Machine-learning estimates for real and hypothetical materials (not first-principles results)

At the ML-DFT-r2SCAN level, LaRu6Al3 (Cmcm) shows an estimated E_g of 0.00 eV.
According to ML-DFT-r2SCAN, RuAl4 (Cm) has an estimated E_g of 0.00 eV.
According to ML-r2SCAN+rVV10, Ga2AsSe (P4/mmm) has an estimated E_g of 0.00 eV.
At the ML-DFT-r2SCAN level, HfV2MoN6 (Imm2) shows an estimated E_g of 0.00 eV.
At the ML-r2SCAN+rVV10 level, Ba4CdCl10 (I4/m) shows an estimated E_g of 4.70 eV.
According to ML-DFT-r2SCAN, Mg2Sc2Pa2CdO11 (P21) has an estimated E_g of 3.51 eV.
According to ML-DFT-r2SCAN, BeCo3W4C6 (P-31m) has an estimated E_g of 0.00 eV.
According to ML-DFT-r2SCAN, MoRuSi (F-43m) has an estimated E_g of 0.00 eV.
According to ML-r2SCAN+D4, Ta2O5 (ditantalum pentoxide) (C2/m) has an estimated E_g of 3.00 eV.
At the ML-DFT-r2SCAN level, AcYPa6N12 (Ia-3) shows an estimated E_g of 1.68 eV.
According to ML-DFT-r2SCAN, HfSc4Co9Ge4C3 (Cmm2) has an estimated E_g of 0.00 eV.
According to ML-r2SCAN+rVV10, CdAl2Br8 (cadmium tetrabromoaluminate) (Pc) has an estimated E_g of 3.81 eV.